Estimated by a model fitted to DFT

Task: estimate the ML-predicted r2SCAN+rVV10 result for I4/m Hf5Te4(110) on P63/mmc TiSe(10-10).
Answer: W_sep 0.62 J/m^2

Task: estimate the ML-predicted r2SCAN+rVV10 result for tetragonal KAlF₄(001) covered by orthorhombic GeAsSe(001).
Answer: W_sep 0.13 J/m^2

Q: What does ML-predicted r2SCAN+rVV10 give for I41md TaAs(001) on Fd-3m Bi2Ru2O7(100)?
A: The W_sep is 3.33 J/m^2.

Q: What does ML-predicted r2SCAN+rVV10 give for hexagonal LaCu₂(0001) covered by cubic NdZn(100)?
A: The W_sep is 2.66 J/m^2.

Q: What does ML-predicted r2SCAN+rVV10 give for I4/mmm In(101) on Immm CsO(010) (remark: this method failed a lab check: work of separation)?
A: The W_sep is 0.53 J/m^2.

Q: What does ML-predicted r2SCAN+rVV10 give for tetragonal CuInS₂(110) covered by trigonal BeF₂(101̄1)?
A: The W_sep is 0.51 J/m^2.

Task: estimate the ML-predicted r2SCAN+rVV10 result for tetragonal Ti₅Te₄(110) covered by cubic CoGa(110).
Answer: W_sep 1.26 J/m^2

Q: What does ML-predicted r2SCAN+rVV10 give for cubic YNiSb(100) covered by cubic YbIn(110) (remark: this method failed a lab check: work of separation)?
A: The W_sep is 1.87 J/m^2.

Task: estimate the ML-predicted r2SCAN+rVV10 result for cubic Pb(110) covered by tetragonal MoO₂(100).
Answer: W_sep 0.69 J/m^2

Task: estimate the ML-predicted r2SCAN+rVV10 result for cubic Ca(110) covered by cubic Co(110).
Answer: W_sep 2.68 J/m^2

Q: What does ML-predicted r2SCAN+rVV10 give for monoclinic NdS₂(100) covered by cubic Au(100) (remark: this method failed a lab check: work of separation)?
A: The W_sep is 1.1 J/m^2.

Q: What does ML-predicted r2SCAN+rVV10 give for Pd(111)/YTaO₄(010) (remark: this method failed a lab check: a work of adhesion's change between two substrates)?
A: The W_sep is 0.82 J/m^2.

Task: estimate the ML-predicted r2SCAN+rVV10 result for cubic Ag(100) covered by cubic Co₂MnGe(100).
Answer: W_sep 3.26 J/m^2

Q: What does ML-predicted r2SCAN+rVV10 give for cubic Ge(100) covered by orthorhombic IrGe(011) (remark: this method failed a lab check: work of separation)?
A: The W_sep is 1.99 J/m^2.

Q: What does ML-predicted r2SCAN+rVV10 give for orthorhombic Zr₃AlN(010) covered by cubic VRh₃(110)?
A: The W_sep is 5.31 J/m^2.

Q: What does ML-predicted r2SCAN+rVV10 give for hexagonal Sc₂O₂S(0001) covered by trigonal HfS₂(0001)?
A: The W_sep is 0.45 J/m^2.